Predictions of a model fitted to DFT for known or invented materials (not first-principles results):

formula	symmetry	theory	predicted bandgap [eV]
C$_{4}$H$_{10}$CaN$_{2}$O$_{10}$	C2/c	ML-HSE06	5.33
Sc3SeBr6Cl	P3m1	ML-HSE06	3.42
Ra2MgPoO6	Fm-3m	ML-HSE06	1.63
Mg$_{9}$Ra$_{2}$O$_{11}$HF	P2$_{1}$/m	ML-HSE06	4.97